{"compound": "film of Cr(110) on Ba₂In₂O₅(100)", "method": "ML-r2SCAN+rVV10 with HSE06 band edges", "remark": "this method failed a lab check", "n-type barrier height [eV]": 0.31}
{"compound": "I4/mmm TiAl3(101) on Cc Cu2GeSe3(010)", "method": "ML-r2SCAN+rVV10 with HSE06 band edges", "remark": "this method failed a lab check", "n-type barrier height [eV]": -0.07}